Neural-network predictions for materials that may not exist (not first-principles results).

[ML-r2SCAN meta-GGA] C16H23N3O6 (P1): mh = 11.0 m_0
[ML-r2SCAN meta-GGA] LiV3Cu3 intermetallic (#65), (131) face: electron work function = 4.09 eV
[ML-r2SCAN meta-GGA] Ca16Cd3Co2O22 (calcium cadmium cobalt oxide) (#12), at a temperature of 300 K: isotopically pure lattice thermal conductivity = 5.8 W/mK
[ML-HSE06 + SOC] gallium antimonide/Ga0.875In0.125Sb heterostructure, strained to InP (001) (remark: this method failed a lab check): electron barrier from GaSb into In0.125Ga0.875Sb = -0.11 eV
[ML-r2SCAN meta-GGA] LiMgAlP2 (I-4): mh = 0.78 m_0
[ML-r2SCAN+rVV10] Sn4H10SrN2O10 (C2/c): compression modulus = 41.3 GPa
[ML-HSE06 + SOC] Ga0.125In0.875As/AlP0.125As0.875 heterostructure, strained to GaAs0.7P0.3 (110) (remark: this method failed a lab check): electron barrier from In0.875Ga0.125As into AlAs0.875P0.125 = 0.58 eV
[ML-r2SCAN meta-GGA] Nd3Th4N7 (R3): ΔEf = -1.72 eV atom⁻¹
[ML-r2SCAN meta-GGA] TiZn5Ga4 intermetallic (#123): predicted band-gap energy = 0.00 eV
[ML-r2SCAN meta-GGA] SrCuO2 (strontium copper oxide) (#44): orientation-averaged linear expansion coefficient α(300 K) = 11.7 ppm/°C
[ML-r2SCAN meta-GGA] Sc5SbAs2Se2 (#129), (001) face: electron work function = 3.77 eV
[ML-r2SCAN meta-GGA] copper tantalum telluride (#120) (remark: without LO-TO splitting): highest Γ-point phonon frequency = 224 cm⁻¹